ML estimates for possibly hypothetical materials:

ML-r²SCAN run on Al2CrS4 [#227], (311) face finished: WF = 5.07 eV